Surrogate-model predictions

tetragonal Nb$_{5}$Si$_{3}$(110) covered by hexagonal NbGe$_{2}$(10$\bar{1}$0) was studied in ML-estimated r2SCAN+rVV10, where its work of separation equals 4.1 J/m².

cubic NbFeSb(110) covered by cubic Pd(110) was studied in ML-estimated r2SCAN+rVV10 (remark: this method failed a lab check: work of separation), where its work of separation equals 3.6 J/m².

orthorhombic Sr$_{2}$Nb$_{2}$O$_{7}$(010) covered by tetragonal CuAl$_{2}$(101) was studied in ML-estimated r2SCAN+rVV10 (remark: this method failed a lab check: work of separation), where its work of separation equals 1.4 J/m².

TiN(001)/NiSi(111) (MnP structure) was studied in ML-estimated r2SCAN+rVV10 (remark: this method has passed no lab check, and failed one on pairs that react), where its work of separation equals 2 J/m².